Zn₅Ag₂GeAu in P6₃/mmc by ML-r²SCAN -> elastic stiffness constant C13 67 GPa
Ge₁₆H₁₈O₆ in P-1 by ML-r²SCAN+rVV10 -> elastic stiffness constant C13 8 GPa
Dy₈Bi₃S₄Se in R-3m by ML-r²SCAN+rVV10 -> elastic stiffness constant C13 56 GPa
Ra₂SrLaO₄ in P2/m by ML-r²SCAN -> elastic stiffness constant C13 60 GPa
YPtGa in Cm by ML-r²SCAN -> elastic stiffness constant C13 83 GPa
Zr₂TaIn in P4/mmm by ML-r²SCAN -> elastic stiffness constant C13 94 GPa
Ni₃ScO in Cmmm by ML-r²SCAN+rVV10 -> elastic stiffness constant C13 120 GPa
NbVCu₈Ni₂O₁₈ in R3 by ML-r²SCAN+U and HSE06 -> elastic stiffness constant C13 138 GPa
Sr₂Pb₂Ge₂C in C2/m by ML-r²SCAN -> elastic stiffness constant C13 22 GPa
RuRh4Pt5 in P4/mmm by ML-r²SCAN -> elastic stiffness constant C13 206 GPa
Zn8CoC4 in I4/m by ML-r²SCAN -> elastic stiffness constant C13 51 GPa
Nb₅W₄Mo in P4/mmm by ML-r²SCAN -> elastic stiffness constant C13 164 GPa
RuBiS in P21/c by ML-r²SCAN -> elastic stiffness constant C13 71 GPa
V₃Ga₆Co₁₆Sn₃ in Pmmm by ML-r²SCAN -> elastic stiffness constant C13 114 GPa
MgPtSi in P-62m by ML-r²SCAN -> elastic stiffness constant C13 107 GPa
cobalt metavanadate in C2/m by ML-r²SCAN+U -> elastic stiffness constant C13 41 GPa
TiAsN in P-6m2 by ML-r²SCAN+rVV10 -> elastic stiffness constant C13 38 GPa
TmInB4 in Pbam by ML-r²SCAN -> elastic stiffness constant C13 39 GPa
Lu₂Ir₅InB₂ in Cmmm by ML-r²SCAN -> elastic stiffness constant C13 157 GPa
ZrTa2O7 in Cm by ML-r²SCAN -> elastic stiffness constant C13 131 GPa
Ti₂Ge₂Ga in P4/mbm by ML-r²SCAN -> elastic stiffness constant C13 79 GPa
antimony(V) oxide in Cm by ML-r²SCAN -> elastic stiffness constant C13 83 GPa
DyZrTi₈N₉ in Cm by ML-r²SCAN -> elastic stiffness constant C13 148 GPa
K₂CoP₂S₆ in P2₁/c by ML-r²SCAN -> elastic stiffness constant C13 12 GPa
HoPtAsO6 in P-31c by ML-r²SCAN+U -> elastic stiffness constant C13 123 GPa
GeBi₆Te₁₀ in R-3m by ML-r²SCAN+rVV10 -> elastic stiffness constant C13 18 GPa
YMg₄Pd₅ in P4/mmm by ML-r²SCAN -> elastic stiffness constant C13 88 GPa
WSb₁₂ in I4/mmm by ML-r²SCAN -> elastic stiffness constant C13 26 GPa
Y4VSnPt4 in Pm by ML-r²SCAN -> elastic stiffness constant C13 81 GPa
BiAsTe3 in P21/m by ML-r²SCAN+rVV10 -> elastic stiffness constant C13 18 GPa
Sc₄MgPd₅ in P4/mmm by ML-r²SCAN -> elastic stiffness constant C13 94 GPa
MgAg2Sn10Ge3S16 in Cm by ML-r²SCAN -> elastic stiffness constant C13 21 GPa